crystal	symmetry	functional	states at the Fermi level [per eV per atom]
La5AlSn2	Pbam	ML-DFT (r2SCAN)	0.696
Hf6ScGa	P4/mmm	ML-DFT (r2SCAN)	0.98
Ti3B7	C2/m	ML-DFT (r2SCAN)	0.196
Sc5GeIn2	Pbam	ML-DFT (r2SCAN)	0.638
MgNi5Sb3	P63/mcm	ML-DFT (r2SCAN)	0.497
Ta6Be6Ru3Pt3W2	C2	ML-DFT (r2SCAN)	0.333
KNaCr4S8	Pm	ML-DFT (r2SCAN)	0.307
MnTi3S6	P-31c	ML-DFT (r2SCAN)	0.383
Hf2FeSn2	P4/mmm	ML-DFT (r2SCAN)	0.472
CuPtGeSe2	Cmc21	ML-DFT (r2SCAN)	0.326
Zr13Sc4Al10Ag3	Pmmm	ML-DFT (r2SCAN)	0.681
La10Fe3Ni10Sn2	Pmmm	ML-DFT (r2SCAN)	0.671
Mg3Ni4Sn9Pd2Pt2	P-1	ML-DFT (r2SCAN)	0.353
Ce4Si5As5Rh6	P4/mmm	ML-DFT (r2SCAN)	0.578
Nd2In8Rh4Au	I-4m2	ML-DFT (r2SCAN)	0.535
Au4Pd5	Immm	ML-DFT (r2SCAN)	0.700
Zr2Pd2Au2InGa	P-4m2	ML-DFT (r2SCAN)	0.405
La9Hf2Ga12Ge24	R-3m	ML-DFT (r2SCAN)	0.209
Mo2Nb2Ga3	C2/m	ML-DFT (r2SCAN)	0.458
O2Ag2ZnGa3	Cm	ML-DFT (r2SCAN)	0.145
HfPdZn2	F-43m	ML-DFT (r2SCAN)	0.391
Zr4Rh4Pt5	Pm	ML-DFT (r2SCAN)	0.554
Ba4RuRh	C2/c	ML-DFT (r2SCAN)	0.622
NbRu2B2	Fddd	ML-DFT (r2SCAN)	0.468